ML-r2SCAN with HSE06 band edges predicts that a Ba vacancy (V_Ba) in Ba2PO3N (space group Pnma) (growth conditions giving the lowest defect formation energy) (remark: further charges may be stable) has a defect formation enthalpy with the Fermi energy at midgap of 1.29 eV.
ML-r2SCAN with HSE06 band edges gives the Se self-interstitial (Se_i) in TaNbTl2Se6 (space group P3) (growth conditions giving the lowest defect formation energy) (remark: further charges may be stable) a defect formation enthalpy with the Fermi energy at midgap of 0.87 eV.
ML-r2SCAN+rVV10 with HSE06 band edges predicts that Te on Se's site in YBiSe3 (space group P21/m) (in the growth that favours it most) (remark: further charges may be stable) has a defect formation enthalpy with the Fermi energy at midgap of 0.18 eV.
an ML model of the study of a defect (r2SCAN, against HSE06's band edges) predicts that substitutional Tb on the Na site (Tb_Na) in Na7O2(PO4) (space group P21) (remark: further charges may be stable) has a ΔEf of the defect at midgap under optimal growth conditions for its formation of 0.65 eV.